Compound  Space group  Method  Bulk/shear modulus ratio
Sr₂BiInS₅  Cmc2₁, #36  ML-DFT-r2SCAN  1.88
Ti₆Mn₆N₅  Cmcm, #63  ML-DFT-r2SCAN  1.27
ZrTi₂B₄C  Pm-3, #200  ML-DFT-r2SCAN  1.123
Ca2Ag2Ga3Ge  Cm  ML-DFT-r2SCAN  1.65
SrMg3Ge4  Pmm2  ML-DFT-r2SCAN  1.87
C11H10Cu2I2P2S  P-1  ML-r²SCAN+rVV10  2.12
Li₅(PO₄)Se  P4/nmm, #129  ML-DFT-r2SCAN  1.49
Hf₆MnAu₂  P-62m, #189  ML-DFT-r2SCAN  3.14
LaAl₆Pt₂Au  Immm, #71  ML-DFT-r2SCAN  1.98
Sr₂YReO₆  P2₁/c, #14  ML-DFT-r2SCAN  2.31
SbS2  I4/mmm  ML-DFT-r2SCAN  1.84
LiBe₁₁NbO₁₃  P3m1, #156  ML-DFT-r2SCAN  1.43
titanite-type CaAlSiO₄F  -  ML-DFT-r2SCAN  1.73
MnZn8  I4/mmm  ML-DFT-r2SCAN  2.83
ScOsGa₃  Pm-3m, #221  ML-DFT-r2SCAN  2.08
C₁₂H₁₂CoN₁₀O₂  P2₁/c, #14  ML-r²SCAN+rVV10  2.39